{"compound": "monolayer phosphorene on TiN(100)", "method": "ML-r2SCAN+rVV10", "unrelaxed interfacial cleavage energy [J m⁻²]": 0.93}
{"compound": "NiTe₂ contact to 1L ZrSe₃", "method": "ML-r2SCAN+rVV10", "unrelaxed interfacial cleavage energy [J m⁻²]": 0.35}
{"compound": "Os(0001) contact to 1L InSe", "method": "ML-r2SCAN+rVV10", "unrelaxed interfacial cleavage energy [J m⁻²]": 2.15}
{"compound": "monolayer GaSe on TiN(100)", "method": "ML-r2SCAN+rVV10", "unrelaxed interfacial cleavage energy [J m⁻²]": 0.59}
{"compound": "Pd(111) contact to 1L PbI₂", "method": "ML-r2SCAN+rVV10", "unrelaxed interfacial cleavage energy [J m⁻²]": 1.11}
{"compound": "Cu(100) contact to 1L BiOBr", "method": "ML-r2SCAN+rVV10", "unrelaxed interfacial cleavage energy [J m⁻²]": 0.50}
{"compound": "Mg(101̄0) contact to 1L antimonene", "method": "ML-r2SCAN+rVV10", "unrelaxed interfacial cleavage energy [J m⁻²]": 0.63}
{"compound": "Au(111) contact to 1L ZrS₃", "method": "ML-r2SCAN+rVV10", "unrelaxed interfacial cleavage energy [J m⁻²]": 0.53}
{"compound": "PtTe₂ contact to 1L WS₂", "method": "ML-r2SCAN+rVV10", "unrelaxed interfacial cleavage energy [J m⁻²]": 0.27}
{"compound": "Sb(011̄2) contact to 1L MoTe₂", "method": "ML-r2SCAN+rVV10", "unrelaxed interfacial cleavage energy [J m⁻²]": 0.37}
{"compound": "Ru(101̄0) contact to 1L InSe", "method": "ML-r2SCAN+rVV10", "unrelaxed interfacial cleavage energy [J m⁻²]": 3.72}
{"compound": "TaSe₂ contact to 1L ZrS₃", "method": "ML-r2SCAN+rVV10", "unrelaxed interfacial cleavage energy [J m⁻²]": 0.28}
{"compound": "Cd(0001) contact to 1L PtTe₂", "method": "ML-r2SCAN+rVV10", "unrelaxed interfacial cleavage energy [J m⁻²]": 0.57}
{"compound": "Ca₂N contact to 1L MoSSe (Se side down)", "method": "ML-r2SCAN+rVV10", "unrelaxed interfacial cleavage energy [J m⁻²]": 1.24}
{"compound": "Y(0001) contact to 1L phosphorene", "method": "ML-r2SCAN+rVV10", "unrelaxed interfacial cleavage energy [J m⁻²]": 3.87}
{"compound": "Pb(100) contact to 1L α-In₂Se₃ (tetrahedral In down)", "method": "ML-r2SCAN+rVV10", "unrelaxed interfacial cleavage energy [J m⁻²]": 0.28}
{"compound": "monolayer MoSi2N4 on TiN(100)", "method": "ML-r2SCAN+rVV10", "unrelaxed interfacial cleavage energy [J m⁻²]": 0.53}
{"compound": "Cr(100) contact to 1L PtTe₂", "method": "ML-r2SCAN+rVV10", "unrelaxed interfacial cleavage energy [J m⁻²]": 3.01}
{"compound": "W(110) contact to 1L BiOCl", "method": "ML-r2SCAN+rVV10", "unrelaxed interfacial cleavage energy [J m⁻²]": 0.63}
{"compound": "monolayer WSSe (S side down) on Ti2CCl2", "method": "ML-r2SCAN+rVV10", "unrelaxed interfacial cleavage energy [J m⁻²]": 0.29}
{"compound": "monolayer InSe on TiC(100)", "method": "ML-r2SCAN+rVV10", "unrelaxed interfacial cleavage energy [J m⁻²]": 0.36}
{"compound": "HfSiS contact to 1L ZrNCl", "method": "ML-r2SCAN+rVV10", "unrelaxed interfacial cleavage energy [J m⁻²]": 0.24}
{"compound": "PtTe₂ contact to 1L HfSe₂", "method": "ML-r2SCAN+rVV10", "unrelaxed interfacial cleavage energy [J m⁻²]": 0.26}
{"compound": "monolayer HfS2 on As(0001)", "method": "ML-r2SCAN+rVV10", "unrelaxed interfacial cleavage energy [J m⁻²]": 0.28}
{"compound": "Sc(0001) contact to 1L MoSe₂", "method": "ML-r2SCAN+rVV10", "unrelaxed interfacial cleavage energy [J m⁻²]": 2.19}
{"compound": "Ru(112̄0) contact to 1L MoSi₂N₄", "method": "ML-r2SCAN+rVV10", "unrelaxed interfacial cleavage energy [J m⁻²]": 0.86}
{"compound": "monolayer Bi2Se3 on Zn(10-10)", "method": "ML-r2SCAN+rVV10", "unrelaxed interfacial cleavage energy [J m⁻²]": 0.42}
{"compound": "monolayer PbI2 on Ni(100)", "method": "ML-r2SCAN+rVV10", "unrelaxed interfacial cleavage energy [J m⁻²]": 1.82}
{"compound": "In(101) contact to 1L InSe", "method": "ML-r2SCAN+rVV10", "unrelaxed interfacial cleavage energy [J m⁻²]": 0.35}
{"compound": "Pt(110) contact to 1L SnO", "method": "ML-r2SCAN+rVV10", "unrelaxed interfacial cleavage energy [J m⁻²]": 2.98}
{"compound": "NbN(100) contact to 1L PdSe₂", "method": "ML-r2SCAN+rVV10", "unrelaxed interfacial cleavage energy [J m⁻²]": 2.61}
{"compound": "Au(110) contact to 1L arsenene", "method": "ML-r2SCAN+rVV10", "unrelaxed interfacial cleavage energy [J m⁻²]": 1.00}